Estimates from a network trained on simulations for real and hypothetical materials:

Within ML-r2SCANh, Y3Mg2NbN6 [Cmc21] is found to have a high-frequency dielectric constant ε_∞ of 6.34. Within ML-r2SCAN+rVV10 with HSE06 band edges, P4̄3n Ag₃PO₄ (110)/P3̄m1 CaMg₂Sb₂ (101̄1) is found to have a valence band offset (Ag₃PO₄ relative to CaMg₂Sb₂) of -1.80 eV. Within ML-r²SCAN, monoclinic Tl₂Rh₂US₆ [No. 12] is found to have an electronic contribution to the dielectric constant from r2SCAN of 11.0. Within ML-r²SCAN, amorphous Al70Sr18Zr12 oxide (remark: a learned potential made the glass) is found to have a dielectric constant κ (static) of 10.6. Within ML-r2SCAN+U+rVV10, monoclinic Mg₂CoWO₆ [No. 12] (remark: without LO-TO splitting) is found to have an ω_max(Γ) of 829 cm-1. The (01-12) surface of Zr6Tl4Ga3P11O42 [R-3c] was studied in ML-r²SCAN, where its γ_surf equals 0.75 J m⁻². non-crystalline IGO (Ga:In = 56:44) was studied in ML-r²SCAN (remark: a learned potential made the glass), where its dielectric constant κ (static) equals 13.6. Within ML-r2SCAN+U, a (101̄0) slab of trigonal Mn₂Cr₅AsO₁₂ [No. 164] is found to have an ionization energy of 5.11 eV. Within ML-OFR2, orthorhombic Mg₇ZrAg₈Rh₅ [No. 38] is found to have a predicted E_g of 0.00 eV. non-crystalline Si₂₉.₃Y₆.₅B₂.₃O₄₂.₁N₁₉.₈ was studied in ML-r²SCAN (remark: a learned potential made the glass), where its dielectric constant κ (static) equals 7.6. Within ML-r2SCAN+rVV10, the (110) surface of Cu5SbS4 [Cmc21] is found to have a γ_surf of 0.43 J m⁻². The (100) surface of BaMgF4 [Cmc21] (from the bulk band edges) was studied in ML-HSE, where its ionization energy equals 8.54 eV. F migration by the vacancy mechanism in Sr5(PO4)3F [P63/m] (charge: -1, path: the easiest) was studied in ML-HSE06 on a learned potential's paths, where its migration energy ΔE_m equals 0.45 eV. Within ML-r²SCAN, amorphous Fe58B10Nb14Co18 (remark: a learned potential made the glass) is found to have an energy of formation of 0.07 eV per atom. Within ML-HSE, orthorhombic RbVFe(PO₄)₂ [No. 26] is found to have a predicted E_g of 2.41 eV. non-crystalline S-Te-La-As (33 at.% Te, 30 at.% La and 4 at.% As, balance S) was studied in ML-r2SCAN+rVV10 (remark: a learned potential made the glass), where its energy of formation equals -1.27 eV per atom.